compound & space group & case & method & remark & result \\
\hline
a-SiMgON (30.9 at.% Si, 12.6 at.% Mg, 20.9 at.% O and 35.6 at.% N) & - & - & ML-DFT-r2SCAN & a learned potential made the glass & static relative permittivity 8.8 \\
KIn4Au3S8 & Imma & - & ML-r2SCAN+rVV10 & without LO-TO splitting & ω$_{max}$(Γ) 369 cm⁻¹ \\
hexagonal YGaRu & No. 189 & - & ML-DFT-r2SCAN & - & enthalpy of formation -0.55 eV atom⁻¹ \\
orthorhombic LaNAl & No. 62 & - & ML-DFT-r2SCAN & - & bulk resistivity at room temperature 59 μΩ-cm \\
triclinic Bi$_{25}$GaO$_{39}$ & No. 1 & Ti-for-O substitution (Ti$_\text{O}$) & ML-DFT-HSE06 & further charges may be stable & trap level E$_t$ − E$_v$ (1+/0) 2.79 eV \\
Al & Fm-3m & dilute Ir solute & ML-DFT-r2SCAN & - & heat of solution ΔH$_{sol}$ from the pure element -2.21 eV \\
KPaO$_3$–K$_{0.5}$Na$_{0.5}$TaO$_3$ heterointerface, pseudomorphic on SrTiO$_3$(001) & - & - & an ML model of a dielectric-dependent hybrid + SOC & this method failed a lab check & conduction band offset E$_c$(K$_{0.5}$Na$_{0.5}$TaO$_3$) − E$_c$(KPaO$_3$) -0.65 eV \\
Ga3Y on amorphous HfO2 & - & - & ML-DFT-r2SCAN & a learned potential made the glass; this method failed a lab check & effective work function (EWF) 3.47 eV \\
triclinic ordered Hf$_{0.5}$Ti$_{0.5}$O$_2$ & No. 2 & Nb-for-Hf substitution (Nb$_\text{Hf}$) & ML-DD-RSH-CAM & further charges may be stable & acceptor ionization energy (0/1-) 4.82 eV \\
orthorhombic K$_3$Sc$_3$TcO$_8$ & No. 25 & - & ML-DFT-HSE06 & - & predicted E$_g$ 3.19 eV \\
monoclinic Tb$_3$ONSe$_2$ & No. 12 & As-for-Se substitution (As$_\text{Se}$) & ML-DD-RSH-CAM & further charges may be stable; 4f levels left out & trap level E$_t$ − E$_v$ (1+/0) 1.33 eV \\
SiO2 & R-3m & Al on Si's site & ML-PBE0 & further charges may be stable & trap level E$_t$ − E$_v$ (1+/0) 0.45 eV \\